LaSn3 contact on InP(001)
functional: ML-r2SCAN with HSE06 band edges
remark: this method failed a lab check
electron barrier: 0.08 eV

NaZnP [P4/nmm, No. 129], silver at the sodium position
functional: ML-DFT-HSE06
remark: further charges may be stable
transition level above valence band (+1/0): 0.01 eV

K4FeO4 [P-1, No. 2], oxygen vacancy
functional: ML-DD-RSH-CAM
remark: further charges may be stable
transition level above valence band (+1/0): 2.71 eV

amorphous Ti60Al24Pt16 oxide
functional: ML-r2SCAN with HSE06's shift
remark: a learned potential made the glass; this method failed a lab check
estimated Tauc gap: 3.88 eV

Y2ZnB [P63/mmc, No. 194]
functional: ML-r2SCAN+rVV10
bulk modulus: 65 GPa

Pbcn Rh2S3(100)/F-43m ZnSe(100), coincidence cell 2
functional: ML-r2SCAN+rVV10 with HSE06 band edges
valence offset (film less substrate): 0.51 eV

Zn2Ti3O8 [P-1, No. 2], for T = 300 K
functional: ML-DFT-r2SCAN
isotopically pure lattice thermal conductivity: 4.6 W/(m K)

(2 2 1) Ti3Ca2O surface [P4132, No. 213]
functional: ML-DFT-r2SCAN
surface energy: 1.04 J/m2